Machine-learning estimates, not calculations

formula, symmetry, system, method, remark, result
4H-SiC, P63mc, Cl on C's site next to interstitial Fe, ML-predicted HSE06, shallow levels aren't counted, trap level Et − Ev (0/1+) 2.35 eV
monoclinic ZrO2, P21/c, C on O's site next to Mo on Zr's site, surrogate HSE06, shallow levels aren't counted, trap level Et − Ev (1−/0) 3.56 eV